Predictions of a model fitted to DFT (not calculations)

Crystal	Functional	Electron Schottky barrier [eV]
ZrO2-terminated BaZrO3(001) (cubic perovskite structure)–Bi(0001) interface	ML-r2SCAN+rVV10 with HSE06 band edges	2.42
MgAl2O4(001) (spinel structure)–Au(111) interface	ML-r2SCAN+rVV10 with HSE06 band edges	4.01
MgSiN2(010) (β-NaFeO2 structure)–CuAu(101) interface	ML-r2SCAN+rVV10 with HSE06 band edges	3.20
LaGaO3(100) (orthorhombic perovskite structure)–Ta(110) interface	ML-r2SCAN+rVV10 with HSE06 band edges	1.41
SrMoO4(112) (scheelite structure)–Ru(0001) interface	ML-r2SCAN+rVV10 with HSE06 band edges	1.07
LaScO3(001) (orthorhombic perovskite structure)–Mo(110) interface	ML-r2SCAN+rVV10 with HSE06 band edges	1.69
YAlO3(001) (orthorhombic perovskite structure)–Sc(0001) interface	ML-r2SCAN+rVV10 with HSE06 band edges	2.45
Ru(0001) on TeO2(101) (paratellurite structure)	ML-r2SCAN+rVV10 with HSE06 band edges	1.83
Al2O3(11−20) (corundum structure)–Na(110) interface	ML-r2SCAN+rVV10 with HSE06 band edges	2.29
AlF3(01−12) (rhombohedral trifluoride structure)–Ni(001) interface	ML-r2SCAN+rVV10 with HSE06 band edges	2.29
HfO2(110) (polar orthorhombic hafnia structure)–Cd(0001) interface	ML-r2SCAN+rVV10 with HSE06 band edges	2.49
CaZrO3(001) (orthorhombic perovskite structure)–Al(111) interface	ML-r2SCAN+rVV10 with HSE06 band edges	1.17
TiO2(101) (rutile structure)–NiAl(110) interface	ML-r2SCAN+rVV10 with HSE06 band edges	0.39
Y2SiO5(−111) (X2 oxyorthosilicate structure)–Al3Sc(111) interface	ML-r2SCAN+rVV10 with HSE06 band edges	2.32
NaTaO3(120) (orthorhombic perovskite structure)–Ni(001) interface	ML-r2SCAN+rVV10 with HSE06 band edges	0.36
TiO2(110) (rutile structure)–Pt(001) interface	ML-r2SCAN+rVV10 with HSE06 band edges	0.69